Formula & Symmetry & Method & Result \\
\hline
Li$_3$BeZn$_3$AgSe$_6$ & P2$_1$/c & ML-r2SCAN+rVV10 & mean linear thermal expansion at 300 K 15 ppm/K \\
aluminum telluride & P6$_1$ & ML-r2SCAN meta-GGA & mean linear thermal expansion at 300 K 10 ppm/K \\
SrPt$_6$In$_4$ & P6/mmm & ML-r2SCAN, quasi-harmonic to first order & mean linear thermal expansion at 300 K by r2SCAN 11 10⁻⁶/K \\
In$_2$Re & Fm$\bar{3}$m & ML-r2SCAN meta-GGA & mean linear thermal expansion at 300 K 11 ppm/K \\
Eu$_5$Ta$_4$O$_{15}$ & P$\bar{3}$m1 & ML-r2SCAN, quasi-harmonic to first order & mean linear thermal expansion at 300 K by r2SCAN 9 10⁻⁶/K \\
Al$_2$CdN & Pbcn & ML-r2SCAN, quasi-harmonic to first order & mean linear thermal expansion at 300 K by r2SCAN 12 10⁻⁶/K \\
Zn$_3$Pd & Pm$\bar{3}$n & ML-r2SCAN, quasi-harmonic to first order & mean linear thermal expansion at 300 K by r2SCAN 17 10⁻⁶/K \\
Ti$_2$In$_2$Ni$_2$RhAu & I4/mmm & ML-r2SCAN, quasi-harmonic to first order & mean linear thermal expansion at 300 K by r2SCAN 13 10⁻⁶/K \\
Y3Sc21Co2B14 & Fmmm & ML-r2SCAN meta-GGA & mean linear thermal expansion at 300 K 9 ppm/K \\
Zr$_3$BaC$_4$ & Pm$\bar{3}$m & ML-r2SCAN meta-GGA & mean linear thermal expansion at 300 K 8 ppm/K \\
BaSr$_2$CaMg$_2$Zn$_{15}$ & R$\bar{3}$m & ML-r2SCAN, quasi-harmonic to first order & mean linear thermal expansion at 300 K by r2SCAN 22 10⁻⁶/K \\
K$_3$Y$_2$ScS$_6$ & Cmmm & ML-r2SCAN+rVV10 & mean linear thermal expansion at 300 K 15 ppm/K \\
NiGa2 & Fm-3m & ML-r2SCAN, quasi-harmonic to first order & mean linear thermal expansion at 300 K by r2SCAN 14 10⁻⁶/K \\
lanthanum indate & R$\bar{3}$c & ML-r2SCAN meta-GGA & mean linear thermal expansion at 300 K 8 ppm/K \\
MnIr4 & Cmmm & ML-r2SCAN, quasi-harmonic to first order & mean linear thermal expansion at 300 K by r2SCAN 7 10⁻⁶/K \\
Mg$_2$SiGeSb$_2$Pt$_{12}$ & Imm2 & ML-r2SCAN, quasi-harmonic to first order & mean linear thermal expansion at 300 K by r2SCAN 10 10⁻⁶/K \\